Surrogate-model predictions (not first-principles results)

Sn(100) on ZrO2(−111) (baddeleyite structure) was studied in ML-r²SCAN+rVV10 (remark: this method failed a lab check), where its work of separation equals 0.6 J/m2.

CrFeCo2 in Fmm2, #42 was studied in ML-DFT (r2SCAN), where its intraband plasma frequency equals 3.8 eV.

Within ML-HSE06 + SOC, the CdTe–Cd0.25Mg0.75Se0.25Te0.75 heterointerface, pseudomorphic on CdTe(001) (remark: this method failed a lab check) is found to have a conduction band offset ΔEc (positive if lower in CdTe) of 0.5 eV.

Within ML-hybrid DFT (HSE06), Tl2Pd2O7 in Fd-3m, #227 is found to have an ε∞ of 8.

Te and Pd on each other's sites in Pd2Te5 in P63/mmc (charge: 0) was studied in ML-DFT (r2SCAN), where its close anti-site pair energy equals 1.6 eV.

KMo2O2F7 in C2/c, #15 was studied in ML-r²SCAN+U+rVV10, where its modulus of rigidity (G) equals 14 GPa.

cubic LaAlO3(110) with a PbSe(100) overlayer, lattice match 2 was studied in ML-r²SCAN+rVV10 with HSE06 band edges, where its valence band offset ΔEv (positive if lower in LaAlO3) equals 2.8 eV.

Within ML-DFT (r2SCAN), YScMn4Te4S4 in P-1 is found to have an intraband plasma frequency of 1.2 eV.

Within ML-r²SCAN+rVV10 with HSE06 band edges, monolayer BiOCl on Au(110) (remark: this method failed a lab check) is found to have an electron Schottky barrier of -0.1 eV.

Within ML-hybrid DFT (HSE06), a Bi dopant on a Se site in Ag2CdSnSe2S2 in Fmm2, #42 (remark: further charges may be stable) is found to have an ε(0/1−) − Ev of 0.8 eV.

The (001) facet of Ra2MgAl3SiP21 in P1, #1 (from the bulk band edges) was studied in ML-hybrid DFT (HSE06), where its ionization potential (IP) equals 5.0 eV.

Within ML-r²SCAN+rVV10, YSe in P6_3/mmc, #194 is found to have a ΔEf of -2.0 eV per atom.

Within ML-DFT (r2SCAN), Y8Sc7InO24 in P-1, #2 is found to have a hole effective mass mp* of 2.8 m0.

Within ML-DFT (r2SCAN), Au2Pt5 in I4/mmm, #139 is found to have an incompressibility of 229 GPa.

Within ML-hybrid DFT (HSE06), BaZnPF in P4/nmm, #129 is found to have an estimated band gap of 1.2 eV.

Zn(i) diffusion in cubic Zn2Ti3O8 (ion charge: 2, path: the easiest) was studied in ML-r²SCAN on a learned potential's paths, where its migration barrier equals 1.8 eV.

Si14H8N2O6Pu in P-1 was studied in ML-r²SCAN and r²SCAN+rVV10, where its ε∞ equals 5.2.

amorphous SiO2/HfO2 with an oxide layer of 75% V and 25% Sc was studied in ML-DFT (r2SCAN) (remark: a learned potential made the glass; this method failed a lab check; the HfO2 is largely crystalline), where its Vt shift equals -0.18 V.

Within ML-r²SCAN+U, GaSiAuO4 in Imma, #74 (T = 300 K) is found to have a κL (isotopically pure) of 7 W/m-K.

Within ML-r²SCAN+rVV10, monolayer WSi2N4 on Fe(110) is found to have an unrelaxed work of adhesion of 0.4 J/m2.

non-crystalline 29Li2O-50.3SiO2-20.6TiO2 (mol%) was studied in ML-r²SCAN+rVV10 (remark: a learned potential made the glass), where its Young modulus equals 76 GPa.

Within ML-r²SCAN+rVV10 with HSE06 band edges, rhombohedral InSe(0001) with a Sr2Ta2O7(010) overlayer is found to have a valence band offset ΔEv (positive if lower in InSe) of -1.7 eV.

Within ML-DFT (r2SCAN), Cs2AcBe2GeH5 in P2/c, #13 is found to have a CBM effective mass of 0.7 m0.

MgMo2N6 in P2_1/c, #14 was studied in ML-hybrid DFT (HSE06), where its ΔEf equals -0.2 eV per atom.